compound	space group	method	estimated direct gap E_g^dir [eV]
Pd3Cr3Sn2O16	Cm	ML-r²SCAN+U	0.70
monoclinic Rb3Ba2PuS6	#12	ML-r²SCAN+U	1.02